(2 1 1)-oriented Ho<sub>2</sub>MgSi<sub>2</sub> surface (space group P4/mbm, tetragonal)
functional: ML-DFT-r2SCAN
work function Φ: 3.66 eV

SrAlGeO<sub>3</sub>(BO<sub>3</sub>) (space group P-3, trigonal)
functional: ML-DFT-r2SCAN
effective mass (holes): 5.9 m₀

CaY<sub>3</sub>O<sub>2</sub>N<sub>2</sub> (space group R-3m, rhombohedral)
functional: ML-DFT-r2SCAN
bulk modulus: 151 GPa

OsMn/a-ZrO<sub>2</sub>
functional: ML-DFT-r2SCAN
remark: a learned potential made the glass; this method failed a lab check
EWF: 4.38 eV

C<sub>4</sub>H<sub>5</sub>N<sub>9</sub>Mg (space group P2<sub>1</sub>/c, monoclinic), hydrogen vacancy
functional: ML-r2SCAN+rVV10 with HSE06 band edges
remark: further charges may be stable
E(1+/0) - E<sub>VBM</sub>: 2.02 eV

silicon yttrium oxynitride glass (Si<sub>0.71</sub>Y<sub>0.29</sub>O<sub>1.281</sub>N<sub>0.383</sub>)
functional: ML-DFT-HSE06
remark: a learned potential made the glass
estimated electronic gap counting tail states: 4.71 eV

KRbNaBiF<sub>6</sub> (space group P-1, triclinic)
functional: ML-DFT-r2SCAN
estimated E<sub>g</sub>: 5.42 eV

TiRh4Pt4 (space group Cm)
functional: ML-DFT-r2SCAN
shear modulus G: 117 GPa

Te<sub>0.72</sub>Si<sub>0.19</sub>Ge<sub>0.09</sub> glass
functional: an ML model of a learned potential
ρ: 4.72 g cm⁻³

CsF<sub>2</sub> (space group I4/mmm, tetragonal)
functional: ML-DFT-r2SCAN
effective mass (holes): 8.3 m₀

Ti<sub>0.49</sub>Ta<sub>0.3</sub>Ba<sub>0.21</sub>O<sub>x</sub> glass
functional: ML-r2SCAN+rVV10
remark: a learned potential made the glass
E: 83 GPa

Cs<sub>4</sub>PdTe<sub>2</sub>I<sub>2</sub> (space group Cmmm, orthorhombic)
functional: ML-DD-r2SCANH with spin-orbit coupling
estimated E<sub>g</sub>: 1.94 eV

Fm-3m Cu(111) on P63/mmc WS2(0001)
functional: ML-r2SCAN+rVV10
remark: this method failed a lab check
work of separation: 0.85 J/m^2

(3 1 1)-oriented HfMnRuRh surface (space group F-43m, cubic)
functional: ML-DFT-r2SCAN
ΔE<sub>ads</sub>(H<sub>2</sub>O) at the r²SCAN level: -0.87 eV

(0001)-oriented ordered Zr<sub>0.75</sub>Ti<sub>0.25</sub>Mn<sub>2</sub> surface (space group R3m, rhombohedral)
functional: ML-DFT-r2SCAN
work function Φ: 3.33 eV

Ge<sub>0.53</sub>Y<sub>0.4</sub>La<sub>0.07</sub>O<sub>x</sub> glass
functional: ML-DFT-HSE06
remark: a learned potential made the glass
estimated electronic gap counting tail states: 4.93 eV